Ag3 Br2 F6 Os1 [C2/m]; ML-r2SCAN + SOC; VB spin-splitting coefficient α 0.0000 eV Å
Gd2 O5 Zr1 [Pnma]; ML-DFT-PBEsol; sub-gap reflectivity R 0.141
film of TaN(10-10) (P-62m) on monoclinic La2Si2O7(001); ML-r2SCAN+rVV10; interface dipole barrier 0.32 eV
Cu1 Ta2 Te4 [Pm]; ML-DFT-r2SCAN; localized surface plasmon resonance quality factor −ε1/ε2 at 633 nm 0.00
Cd1 O12 P4 Sr1 [P2_1/c]; ML-DFT-r2SCAN; vibrational free energy at 298 K 69 meV/atom
Ca2InFeNi3Ir [P-6m2]; ML-DFT-r2SCAN; ρ0λ product 22.7 ×10⁻¹⁶ Ω m²
Bi2 Mg1 S4 [C2/m]; ML-r2SCAN and r2SCAN+rVV10; electronic contribution to the polarizability 28.6 Å³ per formula unit
Al2 Ni1 Se4 [P-3m1]; ML-r2SCAN+rVV10; predicted smallest direct band-gap energy Eg,dir 1.23 eV